Estimates from a network trained on simulations for known or invented materials (not calculations)

the monoclinic bismuth oxyselenide(1 1 -1) surface (C2/c, no. 15) (from the bulk band edges) was studied in ML-r²SCAN, where its ionization potential (IP) equals 4.84 eV. Within ML-HSE06, the tetragonal BaSnTeSe(0 0 1) surface (P4/nmm, no. 129) (from the bulk band edges) is found to have an ionization potential (IP) of 4.50 eV. the orthorhombic rubidium perbromate(0 0 1) surface (Pnma, no. 62) (from the bulk band edges) was studied in ML-r²SCAN, where its ionization potential (IP) equals 8.11 eV. Within ML-HSE06, the monoclinic dicalcium stannate(1 0 0) surface (P2/c, no. 13) (from the bulk band edges) is found to have an ionization potential (IP) of 5.75 eV. Within ML-r²SCAN, the (100) surface of RuSb2Te (P21/c) (from the bulk band edges) is found to have an ionization potential (IP) of 4.77 eV. Within ML-r²SCAN, the rhombohedral Ca4PtO6(11-20) surface (R-3c, no. 167) (from the bulk band edges) is found to have an ionization potential (IP) of 3.99 eV. Within ML-r²SCAN, the monoclinic Ge2SnO6(1 1 0) surface (C2/c, no. 15) (from the bulk band edges) is found to have an ionization potential (IP) of 7.96 eV. Within ML-r²SCAN, the triclinic C12H14Cl4N2O2U(0 0 1) surface (P-1, no. 2) (from the bulk band edges) is found to have an ionization potential (IP) of 6.80 eV. the cubic Mg3BiN(1 1 0) surface (Pm-3m, no. 221) (from the bulk band edges) was studied in ML-HSE06, where its ionization potential (IP) equals 3.35 eV. the monoclinic Cs2LiVCl6(0 1 0) surface (C2/m, no. 12) (from the bulk band edges) was studied in ML-HSE06, where its ionization potential (IP) equals 7.16 eV. The (101) surface of CaAtCl (Pnma) (from the bulk band edges) was studied in ML-r²SCAN+rVV10, where its ionization potential (IP) equals 6.67 eV. the hexagonal Y3MnCrS7(10-10) surface (P6_3, no. 173) (from the bulk band edges) was studied in ML-r²SCAN, where its ionization potential (IP) equals 4.68 eV. Within ML-r²SCAN+rVV10, the triclinic LiGeSe2(0 1 2) surface (P-1, no. 2) (from the bulk band edges) is found to have an ionization potential (IP) of 5.63 eV. The (10-1) surface of LiNpF4 (C2/c) (from the bulk band edges) was studied in ML-r²SCAN, where its ionization potential (IP) equals 4.30 eV. Within ML-r²SCAN, the (11-20) surface of Ti2MoSi(PO4)6 (R3) (from the bulk band edges) is found to have an ionization potential (IP) of 9.93 eV. the hexagonal diarsenic trisulfide(10-10) surface (P6_3cm, no. 185) (from the bulk band edges) was studied in ML-r²SCAN+rVV10, where its ionization potential (IP) equals 5.86 eV. the monoclinic C5H5CuN3O6(1 1 0) surface (C2/c, no. 15) (from the bulk band edges) was studied in ML-r²SCAN+rVV10, where its ionization potential (IP) equals 6.48 eV. Within ML-HSE06, the monoclinic SrLi3Ta3O10(2 0 -1) surface (C2, no. 5) (from the bulk band edges) is found to have an ionization potential (IP) of 7.23 eV. The (011) surface of Sr3Ge2C6O16 (P-1) (from the bulk band edges) was studied in ML-HSE06, where its ionization potential (IP) equals 7.21 eV. Within ML-HSE06, the orthorhombic La5SnTe2NO2F8(1 1 1) surface (C222, no. 21) (from the bulk band edges) is found to have an ionization potential (IP) of 4.67 eV. Within ML-HSE06, the trigonal Cs3ClF2(0001) surface (P-3m1, no. 164) (from the bulk band edges) is found to have an ionization potential (IP) of 6.67 eV. Within ML-HSE06, the orthorhombic tin(II) selenide(1 0 0) surface (Pnma, no. 62) (from the bulk band edges) is found to have an ionization potential (IP) of 4.70 eV. Within ML-HSE06, the orthorhombic LiCePaSb2H3O11(0 0 1) surface (C222_1, no. 20) (from the bulk band edges) is found to have an ionization potential (IP) of 5.78 eV. the cubic Cd3PAt3(1 1 0) surface (I4_132, no. 214) (from the bulk band edges) was studied in ML-r²SCAN+rVV10, where its ionization potential (IP) equals 5.74 eV.